{"compound": "MgYIO6", "space_group": "P-31c, #163", "method": "ML-DFT (r2SCAN)", "ε∞ (r2SCAN)": 3.50}
{"compound": "RbLiSiF6", "space_group": "P1, #1", "method": "ML-hybrid DFT (HSE06)", "electronic part of the relative permittivity (εel)": 1.86}
{"compound": "ZnCd2S3", "space_group": "Cmc21, #36", "method": "ML-DFT (r2SCAN)", "ε∞ (r2SCAN)": 5.44}
{"compound": "GdSc2In3O9", "space_group": "Cccm, #66", "method": "ML-hybrid DFT (HSE06)", "electronic part of the relative permittivity (εel)": 4.03}
{"compound": "TlSrAsO4", "space_group": "P212121", "method": "ML-r2SCAN+U", "electronic part of the relative permittivity (εel)": 3.68}
{"compound": "Mg8Si3GeO16", "space_group": "Pnma, #62", "method": "ML-DFT (r2SCAN)", "ε∞ (r2SCAN)": 2.81}
{"compound": "Sr9Sn3SbRhS13", "space_group": "C2/c, #15", "method": "ML-DFT (r2SCAN)", "ε∞ (r2SCAN)": 7.01}
{"compound": "CuV2O6", "space_group": "C2, #5", "method": "ML-r2SCAN+U and HSE06", "electronic part of the relative permittivity (εel)": 4.02}
{"compound": "Nd3Si2S8I", "space_group": "C2/c, #15", "method": "ML-DFT (r2SCAN)", "electronic part of the relative permittivity (εel)": 5.87}
{"compound": "ScRuNOF6", "space_group": "Cm", "method": "ML-hybrid DFT (HSE06)", "electronic part of the relative permittivity (εel)": 2.46}
{"compound": "Sr2(BO3)Br", "space_group": "P-3m1", "method": "ML-DFT (r2SCAN)", "electronic part of the relative permittivity (εel)": 2.86}
{"compound": "PtBTaO6", "space_group": "P42nm, #102", "method": "ML-DFT (r2SCAN)", "ε∞ (r2SCAN)": 6.14}
{"compound": "SrP2O6", "space_group": "P-31m, #162", "method": "ML-hybrid DFT (HSE06)", "electronic part of the relative permittivity (εel)": 2.86}
{"compound": "LaZrO2N", "space_group": "Cmmm, #65", "method": "ML-DFT (r2SCAN)", "ε∞ (r2SCAN)": 6.12}
{"compound": "ordered Ga0.75In0.25P", "space_group": "P-43m, #215", "method": "ML-hybrid DFT (HSE06)", "electronic part of the relative permittivity (εel)": 9.1}
{"compound": "TiCu4Ge3O12", "space_group": "P1, #1", "method": "ML-hybrid DFT (HSE06)", "electronic part of the relative permittivity (εel)": 3.66}